Surrogate-model predictions

Task: estimate the ML-estimated r²SCAN+rVV10 result for a Be(0001)/ZnF2(110) (rutile type) stack (remark: this method failed a lab check: a work of adhesion's change between two substrates).
Answer: interfacial cleavage energy 0.69 J/m2

Task: estimate the ML-estimated r²SCAN+rVV10 result for monoclinic Pb2O3(10-1) covered by bcc Mo(110) (remark: this method failed a lab check: work of separation).
Answer: work of separation (WoS) 4.02 J/m2

Task: estimate the ML-estimated r²SCAN+rVV10 result for Cd(0001) on Ti-ended Ti3AlC2(0001) (312 MAX structure) (remark: this method has passed no lab check, and failed one on pairs that react).
Answer: interfacial cleavage energy 3.04 J/m2

Q: What does ML-estimated r²SCAN+rVV10 give for Pnma Ru2Si(001) on Im-3m Nb(111)?
A: The work of separation (WoS) is 5.29 J/m2.

Task: estimate the ML-estimated r²SCAN+rVV10 result for cubic TiRu(111) covered by fluorite-type NiSi2(110).
Answer: work of separation (WoS) 4.37 J/m2

Task: estimate the ML-estimated r²SCAN+rVV10 result for a Cd(0001)/RuO2(101) (rutile type) stack (remark: this method has passed no lab check, and failed one on pairs that react).
Answer: interfacial cleavage energy 1.14 J/m2

Task: estimate the ML-estimated r²SCAN+rVV10 result for cubic KBr(110) covered by spinel Co3O4(110).
Answer: work of separation (WoS) 0.75 J/m2

Q: What does ML-estimated r²SCAN+rVV10 give for orthorhombic Cr3C2(001) covered by orthorhombic SrSn(001)?
A: The work of separation (WoS) is 1.89 J/m2.

Q: What does ML-estimated r²SCAN+rVV10 give for orthorhombic LaGaO3(110) covered by tetragonal ZnF2(101)?
A: The work of separation (WoS) is 1.61 J/m2.

Task: estimate the ML-estimated r²SCAN+rVV10 result for I-4 Zr3Te(110) on R-3m KErS2(10-14) (remark: this method failed a lab check: work of separation).
Answer: work of separation (WoS) 1.38 J/m2

Task: estimate the ML-estimated r²SCAN+rVV10 result for P-6m2 MoP(0001) on Fm-3m KBr(100) (remark: this method failed a lab check: work of separation).
Answer: work of separation (WoS) 0.56 J/m2

Task: estimate the ML-estimated r²SCAN+rVV10 result for hexagonal MgB2(10-11) covered by cubic YZn(110).
Answer: work of separation (WoS) 2.55 J/m2

Task: estimate the ML-estimated r²SCAN+rVV10 result for I4/mmm MoSi2(001) on P-3m1 MgO2H2(0001) (remark: this method failed a lab check: work of separation).
Answer: work of separation (WoS) 0.43 J/m2

Task: estimate the ML-estimated r²SCAN+rVV10 result for Cmcm BaPd(010) on P42/mnm GeO2(100) (remark: this method failed a lab check: work of separation).
Answer: work of separation (WoS) 1.15 J/m2

Q: What does ML-estimated r²SCAN+rVV10 give for I4/mmm TiH2(112) on Pm-3m FeRh(100)?
A: The work of separation (WoS) is 3.22 J/m2.

Task: estimate the ML-estimated r²SCAN+rVV10 result for P21/m NbSe3(001) on Pm-3m PbTiO3(110) (remark: this method failed a lab check: work of separation).
Answer: work of separation (WoS) 0.61 J/m2

Task: estimate the ML-estimated r²SCAN+rVV10 result for rhombohedral Sb2Te2Se(0001) covered by hexagonal TaSi2(0001) (remark: this method failed a lab check: work of separation).
Answer: work of separation (WoS) 0.89 J/m2

Task: estimate the ML-estimated r²SCAN+rVV10 result for a Be(0001)/LaOCl(001) (matlockite type) stack (remark: this method failed a lab check: a work of adhesion's change between two substrates).
Answer: interfacial cleavage energy 0.29 J/m2

Q: What does ML-estimated r²SCAN+rVV10 give for rhombohedral B6As(10-11) covered by cubic ScNiSb(110)?
A: The work of separation (WoS) is 2.34 J/m2.

Q: What does ML-estimated r²SCAN+rVV10 give for cubic ScPt(110) covered by Heusler Co2MnSn(100)?
A: The work of separation (WoS) is 3.56 J/m2.

Q: What does ML-estimated r²SCAN+rVV10 give for cubic Si(100) covered by rhombohedral Ba2NF(10-14)?
A: The work of separation (WoS) is 2.8 J/m2.

Q: What does ML-estimated r²SCAN+rVV10 give for Fm-3m SnF3(100) on F-43m TiPtGe(110)?
A: The work of separation (WoS) is 1.23 J/m2.

Q: What does ML-estimated r²SCAN+rVV10 give for bcc Ta(100) covered by cubic ScPt3(100)?
A: The work of separation (WoS) is 5.21 J/m2.

Task: estimate the ML-estimated r²SCAN+rVV10 result for Im-3m W(110) on I4/mmm TiH2(112).
Answer: work of separation (WoS) 3.33 J/m2